Formula; Space group; System; Method; Remark; Result
Be34Nb4As4Pb5; R-3m; neutral Nb vacancy, Nb-rich; ML-r2SCAN; -; energy of formation 2.76 eV
MnGa3Cu2Ir2Pt; P3; -; ML-r2SCAN; -; bulk modulus B0 179 GPa
MgHg3Se4; Pmn21; -; ML-r2SCAN+rVV10, without spin-orbit coupling, averaged at 300 K, over all directions; -; ⟨mh*⟩ 0.93 m0
PaBa3NaO6; R-3c; -; ML-r2SCAN+rVV10; -; bulk modulus B0 84 GPa
Bi(0001) on CaTiO3(001) (orthorhombic perovskite structure); -; -; ML-r2SCAN+rVV10 with HSE06 band edges; -; n-type Schottky barrier 0.67 eV
Ta; Im-3m; dilute Ga solute; ML-r2SCAN; -; heat of solution with respect to the pure elemental solute -0.40 eV
I4/mcm ditungsten boride (101)/R-3c gallium oxide (0001) contact; -; -; ML-r2SCAN+rVV10 with HSE06 band edges; this method failed a lab check; n-type Schottky barrier 0.95 eV
interface between tin triphosphide and silicon(110), with interfacial Ge; -; -; ML-r2SCAN with HSE06 band edges; this method failed a lab check; n-type Schottky barrier 0.32 eV